formula; method; unrelaxed separation energy per unit area [J/m^2]
CoSi2(110)–ML α-In2Se3 (tetrahedral In down) interface; ML-r²SCAN+rVV10; 0.82
Au(110)–ML BiOCl interface; ML-r²SCAN+rVV10; 0.44
Tl(10-10)–ML SnSe interface; ML-r²SCAN+rVV10; 0.50
Td-WTe2–ML SnSe interface; ML-r²SCAN+rVV10; 0.35
MoSi2(110)–ML GaSe interface; ML-r²SCAN+rVV10; 0.56
W(100)–ML SnSe2 interface; ML-r²SCAN+rVV10; 6.56
WSi2(110)–ML WS2 interface; ML-r²SCAN+rVV10; 0.69
monolayer InSe on Ru(10-10); ML-r²SCAN+rVV10; 3.72
monolayer PtS2 on Al(110); ML-r²SCAN+rVV10; 1.01
Co(0001)–ML α-In2Se3 (octahedral In down) interface; ML-r²SCAN+rVV10; 2.21
monolayer BiOCl on Sc(10-10); ML-r²SCAN+rVV10; 5.66
Pd(111)–ML GeSe interface; ML-r²SCAN+rVV10; 2.26
NiSi2(110)–ML PbI2 interface; ML-r²SCAN+rVV10; 0.26
monolayer GaTe on Ti(10-11); ML-r²SCAN+rVV10; 3.16
ZrC(100)–ML GeS interface; ML-r²SCAN+rVV10; 1.03
TiN(110)–ML phosphorene interface; ML-r²SCAN+rVV10; 2.02
monolayer WS2 on TiS2; ML-r²SCAN+rVV10; 0.28
monolayer MoS2 on Sb(0001); ML-r²SCAN+rVV10; 0.26
ZrSiS–ML MoTe2 interface; ML-r²SCAN+rVV10; 0.32
ZrSiTe–ML WSi2N4 interface; ML-r²SCAN+rVV10; 0.29
TiTe2–ML PdSe2 interface; ML-r²SCAN+rVV10; 0.27
RuO2(110)–ML α-In2Se3 (tetrahedral In down) interface; ML-r²SCAN+rVV10; 0.40
Ta(110)–ML WSSe (Se side down) interface; ML-r²SCAN+rVV10; 1.40
Ni(100)–ML MoTe2 interface; ML-r²SCAN+rVV10; 1.54
Al(100)–ML ZrS3 interface; ML-r²SCAN+rVV10; 0.70
Zn(0001)–ML Sb2Te3 interface; ML-r²SCAN+rVV10; 0.49
monolayer MoSSe (S side down) on Sc(0001); ML-r²SCAN+rVV10; 3.03
WSi2(110)–ML SnS2 interface; ML-r²SCAN+rVV10; 3.17
Ru(11-20)–ML WS2 interface; ML-r²SCAN+rVV10; 1.78
Cd(10-10)–ML α-In2Se3 (octahedral In down) interface; ML-r²SCAN+rVV10; 0.52
NiTe2–ML HfSe2 interface; ML-r²SCAN+rVV10; 0.28
monolayer PtSe2 on Rh(111); ML-r²SCAN+rVV10; 1.84